Crystal & Method & Rigid work of separation [J/m^2] \\
\hline
single-layer WSi$_{2}$N$_{4}$ on a ZrSiSe electrode & ML-r2SCAN+rVV10 & 0.31 \\
monolayer h-BN on HfTe2 & ML-r2SCAN+rVV10 & 0.25 \\
monolayer MoSi2N4 on As(0001) & ML-r2SCAN+rVV10 & 0.26 \\
single-layer MoS$_{2}$ on an AuAl$_{2}$ (111) electrode & ML-r2SCAN+rVV10 & 0.72 \\
single-layer SnSe$_{2}$ on a RuAl (110) electrode & ML-r2SCAN+rVV10 & 4.93 \\
single-layer BiOBr on a Sb (0001) electrode & ML-r2SCAN+rVV10 & 0.24 \\
single-layer phosphorene on a Pt (110) electrode & ML-r2SCAN+rVV10 & 3.75 \\
single-layer WSSe (S side down) on an Al (110) electrode & ML-r2SCAN+rVV10 & 0.59 \\
single-layer GaTe on a PtTe$_{2}$ electrode & ML-r2SCAN+rVV10 & 0.24 \\
single-layer MoSe$_{2}$ on a NiSi$_{2}$ (111) electrode & ML-r2SCAN+rVV10 & 0.39 \\
single-layer SnSe$_{2}$ on a TaC (100) electrode & ML-r2SCAN+rVV10 & 1.24 \\
monolayer α-In2Se3 (octahedral In down) on NbSe2 & ML-r2SCAN+rVV10 & 0.24 \\
single-layer GaTe on a VN (100) electrode & ML-r2SCAN+rVV10 & 0.40 \\
monolayer α-In2Se3 (tetrahedral In down) on TiN(110) & ML-r2SCAN+rVV10 & 2.77 \\
single-layer α-In$_{2}$Se$_{3}$ (octahedral In down) on a Pd (100) electrode & ML-r2SCAN+rVV10 & 2.12 \\
single-layer HfS$_{2}$ on a HfN (100) electrode & ML-r2SCAN+rVV10 & 1.98 \\